F₁₂IrMnSrTl₃ (C2); ML-HSE06; electronic polarisability 28 Å³ per formula unit